This document contains no calculations or measurements, only machine-learned estimates of what each named method would give. Some random noise has been added.

Our ML-HSE06 estimate of the trapping energy (energy released when the neutral cluster binds one more neutral interstitial) for Si containing a single S interstitial attached to a vacant site bordered by four Se in substitutional positions is about 1.30 eV.
The total neutral-cluster binding energy for a cluster of one N and three Ga substituted next to a vacancy in germanium, according to ML-HSE06, is about 3.3 eV.
Q: What is the ML-HSE06 defect binding energy (pair and separate parts all uncharged, positive means bound) for an interstitial Li atom paired with substitutional Zn at nearest-neighbour distance in germanium? A: 1.18 eV.
We report the ML-HSE06 neutral-interstitial binding energy for the defect in germanium made by adding a single Ti interstitial to the Be3V complex as 2.06 eV.
The ML-HSE06 prediction for the binding energy (cost of moving the two defects far apart, all species neutral) of an interstitial Ag atom in the first coordination shell of substitutional Au on the Ge site in germanium is 1.21 eV.
In the ML-HSE06 description of Ga on the Ge sublattice as a nearest neighbour of Zr at a site normally held by Ge in SiGe (F-43m), the neutral-pair binding energy is 0.1 eV.
Applied to a single Mg atom replacing Si immediately neighbouring substitutional Fe in Si (Fd-3m), ML-HSE06 gives the pair binding strength (energy by which the neutral pair lies below its separate neutral constituents) as 0.79 eV.
This section concerns Si (Fd-3m) containing Cd at a site normally held by Si and vanadium occupying one Si site as nearest neighbours (remark: all defects neutral), whose pair binding energy in ML-HSE06 is 1.3 eV.
The entry for Ag at an interstitial site added to the P2V cluster in Si (Fd-3m) records the ML-HSE06 interstitial binding energy (relative to the existing neutral cluster and a distant neutral interstitial, positive if bound) as 4.5 eV.
Note that the ML-HSE06 total neutral-cluster binding energy for a cluster of three As and one P substituted next to a vacancy in Ge is about 6.14 eV.
The ML-HSE06 prediction for the pair binding energy of a pair of adjacent defects in silicon comprising Hf at an interstitial site and a single Pd interstitial (remark: all defects neutral) is 1.19 eV.
What does ML-HSE06 give for the defect-defect binding energy of a defect pair in SiGe (F-43m) with one B atom in place of a host Ge atom next to an extra Hf atom between lattice sites (remark: all defects neutral)? 1.31 eV.
The predicted neutral-state binding energy for the Zr-on-Ge substitution directly beside interstitial Zr in germanium, using ML-HSE06, is 1.7 eV.
In the case of the vacancy-dopant cluster BeV in Si (Fd-3m) after capturing one Cr atom in an interstitial position (remark: all defects neutral), the interstitial-to-cluster binding energy from ML-HSE06 is 2.7 eV.
For the cumulative binding energy for a vacant site bordered by one Ga and three B in substitutional positions in Ge (remark: all defects neutral), the ML-HSE06 value is 0.9 eV.
Method: ML-HSE06; property: neutral-interstitial binding energy; structure: the defect in silicon made by adding the Cr_i defect to a vacancy whose nearest neighbours include one N; value: 2.75 eV.
For the complex formed when the Cu_i defect joins the SnV complex in germanium, ML-HSE06 gives the interstitial detachment energy (cost of moving the added interstitial far from the cluster, all species neutral) as 3.0 eV.
